Surrogate-model predictions

## 4H-silicon carbide in P6_3mc, complex formed by an interstitial hydrogen atom and vanadium replacing carbon
estimated HSE06 results
remark: shallow levels aren't counted
trap depth Ec − Et (+2/0): 1.92 eV

## monoclinic ZrO2, S on O's site next to interstitial O
ML-estimated HSE06 results
energy gain upon S_O(+4) + O_i(0) → S_O–O_i(+4): 3.12 eV

## zircon (ZrSiO4), S_O-V_O complex
surrogate HSE06 results
binding energy (positive if they attract) (Fermi level at mid-gap): 0.9 eV

## La2O3 in P-3m1, Br in interstitial configuration, q = +1, hexagonal
ML-estimated r2SCAN results
migration energy: 1.14 eV

## sphalerite (ZnS), complex of an Ag_Zn substitution and silicon at a sulfur site
ML-HSE06 results
binding energy (positive if they attract) (Fermi level at mid-gap): 0.43 eV

## zinc-blende AlAs in F-43m, single As vacancy and P occupying one Al site side by side
surrogate HSE06 results
binding energy of the complex formed via P_Al(+2) + v_As(+1) → P_Al–v_As(+3): -0.15 eV

## monoclinic HfO2 in P21/c, magnesium on the hafnium site beside substitutional iodine on the oxygen sublattice
estimated HSE06 results
binding energy for I_O(+5) + Mg_Hf(0) → I_O–Mg_Hf(+5): 3.44 eV

## antiferrodistortive SrTiO3, Fe substituting for Ti directly beside the Sr vacancy
surrogate HSE06 results
binding energy of the -2 complex: -0.04 eV

## bulk 2H-WSe2, Hf on W's site next to O on Se's site
surrogate HSE06 results
reaction energy gain for Hf_W(0) + O_Se(0) → Hf_W–O_Se(0): 0.6 eV

## anatase TiO2, phosphorus substituting for oxygen next to a lithium atom at an interstitial site
surrogate HSE06 results
equilibrium binding energy at the host's own trapped hole's level: -0.37 eV

## CaF2 in Fm-3m, O_F-V_Ca pair
estimated HSE06 results
remark: shallow levels aren't counted
-1/-2 ionization level above the VBM: 3.81 eV

## BN in P63/mmc, +1 state of K_int, hexagonal
surrogate r2SCAN results
long-range migration barrier: 0.3 eV